Surrogate-model predictions

At the ML-estimated r²SCAN+rVV10 level, a film of tetragonal YSi2(001) on Ni3Sn4(001) shows a work of separation of 2.27 J/m².
According to ML-estimated r²SCAN+rVV10, P63mc BeO(11-20) on F-43m GaN(100) has a work of separation of 2.89 J/m².
According to ML-estimated r²SCAN+rVV10, a film of FeAl3Si2(001) on TiSi2(010) [Fddd] has a work of separation of 2.98 J/m².
According to ML-estimated r²SCAN+rVV10, a film of NbP(001) on NiSi(011) has a work of separation of 4.04 J/m².
At the ML-estimated r²SCAN+rVV10 level, a film of Dy(0001) on Zr2Si(211) shows a work of separation of 2.67 J/m².
According to ML-estimated r²SCAN+rVV10, a film of Ti2N(110) on Nb5Te4(110) has a work of separation of 2.3 J/m².
According to ML-estimated r²SCAN+rVV10, Cu(001)/rock salt-type BaO(110) (remark: this method failed a lab check: a work of adhesion's change between two substrates) has a work of separation of 1.1 J/m².
At the ML-estimated r²SCAN+rVV10 level, a film of Fe2B(211) on BeSiN2(010) (remark: this method failed a lab check: work of separation) shows a work of separation of 2.23 J/m².